Surrogate-model predictions

{"formula": "monoclinic HfO₂", "case": "Ru diffusing interstitially, q=+3", "xc": "ML-DFT-r2SCAN", "migration barrier [eV]": 3.47}
{"formula": "hexagonal La2O3", "sg": "P-3m1", "case": "Sr on La's site next to Ta on La's site", "xc": "ML-DFT-HSE06", "binding energy of the complex for (Sr_La–Ta_La)× from Sr_La′ + Ta_La• (> 0 is attractive) [eV]": 0.32}
{"formula": "bixbyite In₂O₃", "sg": "Ia-3, cubic", "case": "Ga_In–Cuᵢ", "xc": "estimated DFT-HSE06", "binding energy of the complex for neutral defects (> 0 is attractive) [eV]": 0.39}
{"formula": "Ge", "case": "Ru_Ge–Nᵢ", "xc": "ML-predicted DFT-HSE06", "binding energy of the complex for (Ru_Ge–Nᵢ)× from Ru_Ge× + Nᵢ× (> 0 is attractive) [eV]": 1.22}
{"formula": "α-Al2O3", "sg": "R-3c", "case": "interstitial Cu next to interstitial O", "xc": "ML-predicted DFT-HSE06", "remark": "shallow levels aren't counted", "(+/2+) CTL below the CBM [eV]": 5.55}
{"formula": "Si", "case": "Crᵢ–Feᵢ", "xc": "surrogate DFT-HSE06", "remark": "shallow levels aren't counted", "(0/+) CTL below the CBM [eV]": 0.11}
{"formula": "baddeleyite (ZrO₂)", "case": "Ba_Zr–P_O", "xc": "surrogate DFT-HSE06", "binding energy of the complex for Fermi level at the host's own trapped hole's level (> 0 is attractive) [eV]": 0.54}
{"formula": "ZrHfO₄", "sg": "Pc, monoclinic", "case": "Se_O–Va_Zr, compositionally ordered alloy", "xc": "ML-DFT-HSE06", "remark": "shallow levels aren't counted", "(4-/2-) CTL below the CBM [eV]": 2.44}